| Crystal | Functional | Remark | φBn [eV] |
|---|---|---|---|
| ZnS(110)/TiZn3 interface | ML-r2SCAN with HSE06 band edges | this method failed a lab check | 1.28 |
| CdTe(001)/ZrNi3 interface | ML-r2SCAN with HSE06 band edges | this method failed a lab check | 0.40 |
| AlGaN2(10-10)/Fe3Pt interface | ML-r2SCAN with HSE06 band edges | this method failed a lab check | 2.05 |
| Ga2AsSb(110)/Hf5Ge3 interface | ML-r2SCAN with HSE06 band edges | this method failed a lab check | 0.06 |
| Si(001)/VPd2 interface, with Cl segregated at the interface | ML-r2SCAN with HSE06 band edges | this method failed a lab check | 0.60 |
| SiGe(110)/HfW2 interface | ML-r2SCAN with HSE06 band edges | this method failed a lab check | 0.53 |
| CdS(10-10)/YIr interface | ML-r2SCAN with HSE06 band edges | this method failed a lab check | -0.08 |
| N-terminated diamond(001)/TiSb2 interface | ML-r2SCAN with HSE06 band edges | this method failed a lab check | 3.26 |
| Eu on Ge(111) | ML-r2SCAN with HSE06 band edges | this method failed a lab check | 0.51 |
| Pd2B on CdTe(001) | ML-r2SCAN with HSE06 band edges | this method failed a lab check | 0.43 |
| AlGaAs2(001)/Sc2Sb interface | ML-r2SCAN with HSE06 band edges | this method failed a lab check | 0.62 |
| PtPb4 on CdS(10-10) | ML-r2SCAN with HSE06 band edges | this method failed a lab check | 0.30 |
| InAs(110)/HfSn interface | ML-r2SCAN with HSE06 band edges | this method failed a lab check | -0.56 |
| Ru2B3 on In2AsP(001) | ML-r2SCAN with HSE06 band edges | this method failed a lab check | -0.06 |
| c-BN(001)/Zr2Si interface | ML-r2SCAN with HSE06 band edges | this method failed a lab check | 3.26 |
| Si(110)/Y3Au2 interface, with Bi segregated at the interface | ML-r2SCAN with HSE06 band edges | this method failed a lab check | 0.38 |